Estimates from a network trained on simulations for possibly hypothetical materials.

ML-DFT-r2SCAN run on PbPdY (P-62m, hexagonal) finished: electron-phonon resistivity at 300 K = 40 μΩ-cm